Machine-learning estimates, not calculations

{"formula": "SiGe, ordered as zinc blende (the real alloy is random)", "case": "Pt occupying one Ge site in the first coordination shell of one Zr atom in place of a host Ge atom", "xc": "surrogate HSE06", "energy lowering upon pairing, Pt_Ge(0) + Zr_Ge(0) → Pt_Ge–Zr_Ge(0) [eV]": 0.28}
{"formula": "silicon", "case": "Si at an interstitial site adjacent to the Fe interstitial", "xc": "ML-estimated HSE06", "binding energy evaluated at the valence band's top [eV]": 0.1}
{"formula": "wurtzite AlN", "case": "P on N's site next to Sn on Al's site", "xc": "ML-predicted HSE06", "binding energy with the Fermi level at mid-gap [eV]": 0.29}
{"formula": "m-HfO2", "case": "complex of As in place of one Hf atom and a Se atom occupying an O site", "xc": "ML-estimated HSE06", "energy lowering upon pairing, As_Hf(-3) + Se_O(0) → As_Hf–Se_O(-3) [eV]": 1.27}
{"formula": "zircon, ZrSiO4", "case": "In at a Zr site next to Sc on the Zr site", "xc": "ML-HSE06", "binding energy (positive if they attract) (In_Zr(-1) + Sc_Zr(-1) → In_Zr–Sc_Zr(-2)) [eV]": -0.31}
{"formula": "zinc-blende ZnS", "case": "single Zr atom replacing Zn paired with interstitial Cr at nearest-neighbour distance", "xc": "ML-predicted HSE06", "binding energy (positive if they attract) (Zr_Zn(+1) + Cr_i(0) → Zr_Zn–Cr_i(+1)) [eV]": 0.83}
{"formula": "beta-Ga2O3", "sg": "C2/m", "case": "nearest-neighbor pair of interstitial O and an extra, interstitial N atom", "xc": "ML-predicted HSE06", "charge-conserving binding energy for N_i(-1) + O_i(-2) → N_i–O_i(-3) [eV]": 0.04}
{"formula": "α-quartz SiO2", "case": "substitutional P on the Si site with the Re-on-Si substitution as its nearest neighbour", "xc": "ML-predicted HSE06", "binding energy associated with P_Si(+1) + Re_Si(0) → P_Si–Re_Si(+1) [eV]": 0.53}
{"formula": "wurtzite ZnO", "case": "F_O-Sc_Zn pair", "xc": "ML-estimated HSE06", "pair binding energy at total charge +2 [eV]": -0.66}
{"formula": "4H-SiC", "sg": "P6_3mc, #186", "case": "vanadium substitutional on Si neighboring a Ba substitutional on C", "xc": "ML-estimated HSE", "pairing energy (isolated defects minus complex) for Ba_C′ + vanadium_Si× ⇌ (Ba_C-vanadium_Si)′ [eV]": 1.88}
{"formula": "α-Al2O3", "case": "vacant aluminum site beside a vacant aluminum site", "xc": "estimated HSE06", "binding energy (positive if they attract) (v_Al(+1) + v_Al(+2) → v_Al–v_Al(+3)) [eV]": 0.38}
{"formula": "wurtzite GaN", "case": "Fe on Ga's site next to Mn on Ga's site", "xc": "ML-estimated HSE06", "binding energy associated with Fe_Ga(0) + Mn_Ga(0) → Fe_Ga–Mn_Ga(0) [eV]": 0.22}